{"compound": "O4VZr", "space_group": "Cccm", "method": "ML-r²SCAN and HSE06", "static ε_r": 18}
{"compound": "La2Sb4Se9", "space_group": "Pnma", "method": "ML-r²SCAN+rVV10", "static ε_r": 43}